Surrogate-model predictions

BaAg2(011) with a LiTl(100) overlayer; ML-r2SCAN+rVV10; work of separation 0.98 J/m²
ZrSe3(001) with a NdCd(110) overlayer; ML-r2SCAN+rVV10 (remark: this method failed a lab check: work of separation); work of separation 1.78 J/m²
hexagonal BN(0001) with a Ba2OTe(001) overlayer; ML-r2SCAN+rVV10; work of separation 0.28 J/m²
P-3m1 SnSe2(0001) on F-43m BAs(111)A; ML-r2SCAN+rVV10; work of separation 1.08 J/m²
Mo2C(101) with an Ag3Sn(100) overlayer; ML-r2SCAN+rVV10; work of separation 2.6 J/m²
Gd2Ti2O7(110) with a Cu2GeTe3(010) overlayer; ML-r2SCAN+rVV10 (remark: this method failed a lab check: work of separation); work of separation 0.43 J/m²
Pd20Te7(01-12) with a Ta(110) overlayer; ML-r2SCAN+rVV10; work of separation 4.05 J/m²
KI(100) with a Ge(111) overlayer; ML-r2SCAN+rVV10; work of separation 0.35 J/m²
GdGaO3(001) with a ZnSnO3(11-20) overlayer; ML-r2SCAN+rVV10; work of separation 2.88 J/m²
Bi2GeTe4(0001) with a cubic GeTe(111) overlayer; ML-r2SCAN+rVV10; work of separation 0.44 J/m²
Na(111) with a Ti(10-11) overlayer; ML-r2SCAN+rVV10; work of separation 1.22 J/m²
ThS2(011) with a Li(100) overlayer; ML-r2SCAN+rVV10 (remark: this method failed a lab check: work of separation); work of separation 1.37 J/m²
Pnma SrZrO3(001) on Fm-3m ThO2(110); ML-r2SCAN+rVV10; work of separation 1.27 J/m²
MgO(100) with an YN(100) overlayer; ML-r2SCAN+rVV10; work of separation 0.56 J/m²
OsAl2(101) with a ZrN(100) overlayer; ML-r2SCAN+rVV10 (remark: this method failed a lab check: work of separation); work of separation 2.4 J/m²
MgB4(101) with a TaNi3(010) overlayer; ML-r2SCAN+rVV10 (remark: this method failed a lab check: work of separation); work of separation 4.08 J/m²
Be(0001)/LaOCl(001) stack; ML-r2SCAN+rVV10 (remark: this method failed a lab check: a work of adhesion's change between two substrates); work of separation 0.29 J/m²
La2O2S(0001) with a hexagonal Co(0001) overlayer; ML-r2SCAN+rVV10 (remark: this method failed a lab check: work of separation); work of separation 1.06 J/m²
Cd(0001)/Ti-terminated Ti3AlC2(0001) stack; ML-r2SCAN+rVV10 (remark: this method has passed no lab check, and failed one on pairs that react); work of separation 3.04 J/m²
PbSe(100) with a TmN(100) overlayer; ML-r2SCAN+rVV10; work of separation 0.67 J/m²
Ag2BaSnS4(001) with a TiB(001) overlayer; ML-r2SCAN+rVV10 (remark: this method failed a lab check: work of separation); work of separation 2.57 J/m²
TmTl(100) with a PaIr3(100) overlayer; ML-r2SCAN+rVV10; work of separation 4.5 J/m²
Mo(110)/TaN-terminated ε-TaN-structured TaN(11−21) stack; ML-r2SCAN+rVV10 (remark: this method has passed no lab check, and failed one on pairs that react); work of separation 3.59 J/m²
ZnGeAs2(100) with a KMgF3(100) overlayer; ML-r2SCAN+rVV10; work of separation 0.48 J/m²